Estimated by a model fitted to DFT

Crystal, Theory, Remark, Result
film of Pm-3m MgAg (110) on Ibam Ti6Ge5 (010), ML-r2SCAN+rVV10, -, work of interfacial separation 1.9 J m⁻²
P-3m1 Ag2F(01-11) on R-3m Ti8C5(01-12), ML-r2SCAN+rVV10, -, work of interfacial separation 2.7 J m⁻²
film of P4/mbm Hf3Ge2 (111) on Pm-3m CoAl (100), ML-r2SCAN+rVV10, -, work of interfacial separation 5.1 J m⁻²
film of R-3m GaGeTe (0001) on R-3m LiRhO2 (0001), ML-r2SCAN+rVV10, -, work of interfacial separation 0.3 J m⁻²
film of Fm-3m Al (111) on Im-3m V (111), ML-r2SCAN+rVV10, -, work of interfacial separation 4 J m⁻²
Tl (0001)/BeO (11−20), ML-r2SCAN+rVV10, this method failed a lab check: a work of adhesion's change between two substrates, work of separation (WoS) 0.4 J m⁻²
film of Fm-3m Pd (100) on P6_422 TaSi2 (0001), ML-r2SCAN+rVV10, -, work of interfacial separation 4.7 J m⁻²
Fm-3m HfN(100) on Fm-3m InTe(111), ML-r2SCAN+rVV10, -, work of interfacial separation 1.4 J m⁻²
Pnma SrRuO3(010) on Fm-3m La(100), ML-r2SCAN+rVV10, -, work of interfacial separation 5.3 J m⁻²
film of P6_3mc PbI2 (0001) [4H polytype] on P4/mmm K2PdCl4 (100), ML-r2SCAN+rVV10, -, work of interfacial separation 0.1 J m⁻²
I4/mmm Ba2ZrO4(001) on Fm-3m NaI(100), ML-r2SCAN+rVV10, -, work of interfacial separation 0.3 J m⁻²
film of P6_3/mmc Sr (10-10) on I4/mmm MoSi2 (101), ML-r2SCAN+rVV10, -, work of interfacial separation 2.1 J m⁻²
film of Cmcm ZrSi (001) on Fd-3m MgCu2 (100), ML-r2SCAN+rVV10, -, work of interfacial separation 2.6 J m⁻²
P-62m Pd2Si(0001) on Pnnm RuAs2(001), ML-r2SCAN+rVV10, this method failed a lab check: work of separation, work of interfacial separation 2.6 J m⁻²
film of R-3c Ba3W2O9 (01-12) on F-43m NbFeSb (110), ML-r2SCAN+rVV10, -, work of interfacial separation 1.1 J m⁻²
film of I4/mcm Cr5B3 (001) on P-6m2 MoC (10-11), ML-r2SCAN+rVV10, -, work of interfacial separation 5.6 J m⁻²